ZnSe$_{2}$S$_{5}$ (C2/c, #15) | ML-r2SCAN shifted to the HSE06 gap | refractive index n (λ = 589 nm) 3.14
In$_{2}$GaDyS$_{6}$ (C2/c, #15) | ML-r2SCAN shifted to the HSE06 gap | refractive index n (λ = 589 nm) 2.57
C$_{12}$H$_{11}$N$_{5}$O$_{6}$W (P$\bar{1}$, #2) | ML-r2SCAN+rVV10 shifted to the HSE06 gap | refractive index n (λ = 589 nm) 1.93
monoclinic double perovskite Sr$_{2}$CrSbO$_{6}$ (C2/m, #12) | ML-r2SCAN+U shifted to the HSE06 gap | refractive index n (λ = 589 nm) 2.03
Pb(SCN)Sb (Pnma) | ML-r2SCAN shifted to the HSE06 gap + spin-orbit coupling | refractive index n (λ = 589 nm) 3.53
MgZnAs$_{2}$O$_{7}$ (P2$_{1}$/c, #14) | ML-r2SCAN+U shifted to the HSE06 gap | refractive index n (λ = 589 nm) 1.78
Fe2In3VO9 (P63mc) | ML-r2SCAN+U shifted to the HSE06 gap | refractive index n (λ = 589 nm) 2.26
TlMnP$_{2}$S$_{7}$ (P2$_{1}$/c, #14) | ML-r2SCAN shifted to the HSE06 gap | refractive index n (λ = 589 nm) 2.58
MgCoSn$_{2}$V$_{3}$(NbO$_{4}$)$_{6}$ (P1, #1) | ML-r2SCAN+U shifted to the HSE06 gap | refractive index n (λ = 589 nm) 2.48
AuI$_{2}$Br (P1, #1) | ML-r2SCAN shifted to the HSE06 gap + spin-orbit coupling | refractive index n (λ = 589 nm) 3.06
BaCo(TeO3)2 (C2/c) | ML-r2SCAN+U shifted to the HSE06 gap | refractive index n (λ = 589 nm) 1.94
Ni$_{2}$TiO$_{4}$ (Pnma, #62) | ML-r2SCAN shifted to the HSE06 gap | refractive index n (λ = 589 nm) 2.17
SrZnMgF$_{6}$ (P$\bar{3}$1c, #163) | ML-r2SCAN+U shifted to the HSE06 gap | refractive index n (λ = 589 nm) 1.41
Cs2KTaTe4 (I-42m) | ML-r2SCAN+rVV10 shifted to the HSE06 gap | refractive index n (λ = 589 nm) 2.69
Cs$_{5}$RbPtTe$_{2}$ (Pm, #6) | ML-r2SCAN+rVV10 shifted to the HSE06 gap | refractive index n (λ = 589 nm) 2.33
Rb$_{2}$Li$_{2}$TiS$_{4}$ (P4$_{2}$/mcm, #132) | ML-r2SCAN+rVV10 shifted to the HSE06 gap | refractive index n (λ = 589 nm) 2.11
BiGaGeO$_{5}$ (Pbam, #55) | ML-r2SCAN shifted to the HSE06 gap | refractive index n (λ = 589 nm) 2.20
FeP$_{2}$ (Pnnm, #58) | ML-r2SCAN shifted to the HSE06 gap | refractive index n (λ = 589 nm) 4.37
Hg$_{2}$CdSi$_{2}$Se (Cmc2$_{1}$, #36) | an ML model of an independent-particle absorption spectrum (r2SCAN, shifted to HSE06's gap) | refractive index n (λ = 589 nm) 4.23
C$_{7}$H$_{13}$MoNO$_{9}$ (P$\bar{1}$, #2) | ML-r2SCAN+U+rVV10 shifted to the HSE06 gap | refractive index n (λ = 589 nm) 1.83
MgMnB$_{4}$Se$_{8}$ (P$\bar{4}$, #81) | ML-r2SCAN+rVV10 shifted to the HSE06 gap | refractive index n (λ = 589 nm) 2.67
C$_{8}$H$_{14}$F$_{2}$Se$_{5}$ (Cc, #9) | ML-r2SCAN+rVV10 shifted to the HSE06 gap | refractive index n (λ = 589 nm) 2.03
Sc$_{6}$RuI$_{10}$ (P$\bar{1}$, #2) | ML-r2SCAN+rVV10 shifted to the HSE06 gap | refractive index n (λ = 589 nm) 2.69
LaBiIn$_{2}$Se$_{4}$ (P2/m, #10) | ML-r2SCAN+rVV10 shifted to the HSE06 gap | refractive index n (λ = 589 nm) 4.37
Cd$_{2}$CuSi$_{6}$AgAs$_{10}$ (P$\bar{1}$, #2) | ML-r2SCAN+rVV10 shifted to the HSE06 gap | refractive index n (λ = 589 nm) 4.25
FrTa(AsO$_{4}$)$_{2}$ (C2/m, #12) | ML-r2SCAN shifted to the HSE06 gap | refractive index n (λ = 589 nm) 1.75
Rb$_{3}$Rh$_{2}$H$_{9}$ (P6$_{3}$/mmc, #194) | ML-r2SCAN shifted to the HSE06 gap | refractive index n (λ = 589 nm) 1.87
FrSnCl$_{3}$ (Pm$\bar{3}$m, #221) | ML-r2SCAN+rVV10 shifted to the HSE06 gap | refractive index n (λ = 589 nm) 2.49
BaZn2Ti8O19 (P1) | ML-r2SCAN shifted to the HSE06 gap | refractive index n (λ = 589 nm) 2.21
CdTi$_{2}$Pb$_{2}$O$_{7}$ (C2/c, #15) | ML-r2SCAN+rVV10 shifted to the HSE06 gap | refractive index n (λ = 589 nm) 2.20
Zn$_{2}$MnS$_{3}$ (Cc, #9) | ML-r2SCAN shifted to the HSE06 gap | refractive index n (λ = 589 nm) 2.39
BaNb$_{2}$O$_{6}$ (Amm2, #38) | ML-r2SCAN shifted to the HSE06 gap | refractive index n (λ = 589 nm) 2.25